- CrInGa2S6 [Pnma, No. 62]: ML-r²SCAN+rVV10 and PBEsol+U high-frequency dielectric constant 7.40
- Ba3(PO4)2 [R-3m, No. 166]: ML-DFT (r2SCAN) r2SCAN electronic dielectric constant 3.10
- vacancy-ordered double perovskite Cs2RuBr6: ML-r²SCAN and r²SCAN+rVV10 high-frequency dielectric constant 4.12
- SbO(PO4) [C2/c, No. 15]: ML-DFT (r2SCAN) r2SCAN electronic dielectric constant 3.00
- Ca2CdTe3 [Cc, No. 9]: ML-r²SCAN and r²SCAN+rVV10 high-frequency dielectric constant 4.84
- KLu2CuSe4 [R3m, No. 160]: ML-hybrid DFT (HSE06) high-frequency dielectric constant 5.92
- TlSbO4 [P2/c, No. 13]: ML-r²SCANh high-frequency dielectric constant 4.83
- ZnInAsSe [R3m]: ML-r²SCAN and r²SCAN+rVV10 high-frequency dielectric constant 9.0
- Ga7Si8AsO28 [P1]: ML-hybrid DFT (HSE06) high-frequency dielectric constant 2.98
- ordered K0.5Na0.5MnO4 [I41/a, No. 88]: ML-DFT (r2SCAN) r2SCAN electronic dielectric constant 3.31
- AcVSi3O9 [C2/m]: ML-r²SCAN+U and HSE06 high-frequency dielectric constant 2.95
- ordered Mg0.6Zn0.4O [C2/m, No. 12]: ML-DFT (r2SCAN) high-frequency dielectric constant 3.60
- InBiTe3 [R3m, No. 160]: ML-DFT (r2SCAN) r2SCAN electronic dielectric constant 18.8
- KNbO3 [Aea2, No. 41]: ML-r²SCAN+U and HSE06 high-frequency dielectric constant 4.32
- Ti3Cd3Si5Se6O13 [P2, No. 3]: ML-HSE06, on the structure from r²SCAN+U high-frequency dielectric constant 4.41
- CaSn3O4 [P-62c, No. 190]: ML-hybrid DFT (HSE06) high-frequency dielectric constant 5.77